Surrogate-model predictions for known or invented materials:

ML-r2SCAN+rVV10 with HSE06 band edges run on trigonal ScSiTe₃ (P3̄1m), Sb(Te) defect (remark: further charges may be stable) finished: (0/-) CTL above the VBM = 0.53 eV
ML-r2SCAN with HSE06 band edges run on MgRh/Si(111) Schottky junction (remark: this method failed a lab check) finished: electron barrier height = 0.58 eV
ML-r2SCAN+rVV10 run on tetragonal CuInS₂(110) with a cubic Co₂FeAl(111) overlayer (remark: this method failed a lab check) finished: separation work = 2.48 J/m2
ML-DFT-HSE06 run on triclinic RuHf₁₅O₃₂ (P1) finished: predicted band gap = 2.57 eV
ML-DFT-HSE06 run on orthorhombic Hg₂MgS₃ (Cmc2₁), Al(Mg) defect (remark: further charges may be stable) finished: (+/0) CTL above the VBM = 1.72 eV
ML-r2SCAN+rVV10 with HSE06 band edges run on Ti(0001) on a rock salt-type LiCl(110) substrate finished: electron barrier height = 2.38 eV
ML-DFT-r2SCAN run on glassy Al₂O₃/ZrO₂-doped Bi₂O₃ (14.4 mol% Al₂O₃ and 7.7 mol% ZrO₂) (remark: a learned potential made the glass) finished: static dielectric constant = 23.3
ML-HSE06, on the structure from r2SCAN+U run on monoclinic CoCdSi₂O₆ (C2/c) finished: clamped-ion dielectric permittivity ε(∞) = 3.15
ML-r2SCAN+rVV10 run on orthorhombic In₂Ba₅As₆(100) surface (Pbam) finished: surface formation energy = 0.68 J/m2
ML-r2SCAN+rVV10 run on glassy In₄₂S₂₈Sb₁₉Se₁₁ (remark: a learned potential made the glass) finished: per-atom formation energy = -0.37 eV/atom
ML-DFT-r2SCAN run on cubic ZnCuRhTi (F4̄3m) finished: incompressibility = 175 GPa
ML-DFT-r2SCAN run on orthorhombic AuPdPtZr (Pmmm) finished: incompressibility = 195 GPa
ML-r2SCAN+rVV10 run on ScF3 (Pnma) finished: effective hole mass = 6.6 mₑ
ML-DFT-r2SCAN run on trigonal Re₂Fe₂Mg₂O₉ (P3̄c1) finished: predicted band gap = 0.53 eV
ML-DFT-r2SCAN run on monoclinic Bi₂Ir₂Ba(100) surface (P2₁/m) finished: ΔE_O* (r2SCAN) = -0.18 eV
ML-DFT-r2SCAN run on monoclinic In₇Au₄La₃ (C2/m) finished: plasma energy = 3.23 eV
ML-DFT-r2SCAN run on melt-quenched amorphous Cu₆₁Na₁₆Co₁₃C₁₀ (remark: a learned potential made the glass) finished: material density = 6.42 g/cm^3
ML-DFT-r2SCAN run on tetragonal PdNbBaAs₂ (I4̄m2) finished: predicted band gap = 0.00 eV
ML-r2SCAN+rVV10 with HSE06 band edges run on film of tetragonal CoPt(001) on orthorhombic CaBr₂(010), coincidence cell 2 (remark: this method failed a lab check) finished: electron barrier height = 2.77 eV
ML-DFT-r2SCAN run on Ni with C in solid solution (700 K) finished: free energy of solute segregation to grain boundaries = -0.80 eV
ML-DFT-r2SCAN run on tetragonal NiDyGe₂ (P4̄2m) finished: formation enthalpy = -0.72 eV/atom
ML-DFT-r2SCAN run on amorphous Fe47B19Co34 (remark: a learned potential made the glass; the modulus is about 15% above a fully relaxed glass's) finished: Young's modulus of elasticity = 177 GPa
ML-r2SCAN+rVV10 with HSE06 band edges run on hexagonal CuScO₂(112̄0)/cubic LiF(100) heterointerface finished: E_v(film) - E_v(substrate) = 5.09 eV
ML-DD-RSH-CAM run on cubic LaBa₂SbO₆ (Fm3̄m), V(O) defect (remark: further charges may be stable) finished: (+/0) CTL above the VBM = 3.81 eV
ML-r2SCAN+rVV10 with HSE06 band edges run on In(101)/monolayer HfSe₂ junction (remark: this method failed a lab check) finished: electron barrier height = 0.18 eV
ML-DFT-r2SCAN run on orthorhombic SnIr₂La₂ (Immm), V(Ir)⁰ defect, in the iridium-rich limit finished: ΔE_f = 1.15 eV
ML-DFT-r2SCAN run on orthorhombic Ca₅Ba₇ (Cmmm) finished: incompressibility = 10.6 GPa
ML-BEEF-vdW, on RPBE's structures run on orthorhombic In₃Ba(011) surface (Cmcm) finished: BEEF-vdW-computed energy of adsorption for CO = -0.34 eV
ML-r2SCAN+rVV10 run on cubic RuSi(100) with a tetragonal MgGeP₂(110) overlayer (remark: this method failed a lab check) finished: separation work = 2.08 J/m2
ML-DFT-r2SCAN run on Ba3ZrO5 (P21) finished: ε_s = 25.5
ML-r2SCAN+rVV10 run on triclinic C₁₆H₁₂BrFO₂S (P1̄) finished: effective hole mass = 9.3 mₑ
ML-r2SCAN with HSE06 band edges run on MgTi2O2(PO4)2 (P21/c), Al on Ti's site (remark: further charges may be stable) finished: (0/-) CTL above the VBM = 1.87 eV